Estimates, from a fitted model

Columns: ML-estimated Debye temperature [K]; ML-estimated average atomic volume [Å³]
Ca2CdOsO6 | 396, 12.34
ErFe3Si2 | 464, 14.01
La2.92Nd0.08Ni1.89Sn7 | 250, 24.7
Ta2S3 | 306, 17.50
HfCrGe | 355, 16.13
Cs2PtGe2 | 149, 33.3
Au0.9Nb0.1 | 154, 16.84
Li2SiPd3 | 270, 13.48
La5P3 | 250, 27.8
Sr2TeO4 | 291, 17.48
DyRuB2 | 483, 12.36
HfBi | 199, 24.6
B1.92In0.035Mo0.847C0.08 | 760, 8.70
Ge2Li5 | 420, 15.53
Cr1.91Fe0.09GeC | 489, 11.31
AlCaNiO4 | 532, 10.86